Estimates from a network trained on simulations (not first-principles results)

1. Sr3Si [Pm-3m]: ML-r2SCAN elastic shear modulus 19 GPa
2. a-In0.07Te0.68Se0.07S0.18: ML-r2SCAN+rVV10 (remark: a learned potential made the glass) energy of formation from the elements 0.0 eV per atom
3. tetragonal BiAuF6 [P4_12_12]: ML-r2SCAN (remark: without LO-TO splitting) ω_max(Γ) 579 cm-1
4. orthorhombic Rb2Sr2GeNb2O10 [Ccce]: ML-r2SCAN me* 0.6 m₀